Machine-learning estimates, not calculations

* hexagonal La (0001)/Xe (111) stack: estimated r²SCAN+rVV10 (remark: this method failed a lab check: work of separation) ideal work of separation 0.14 J/m2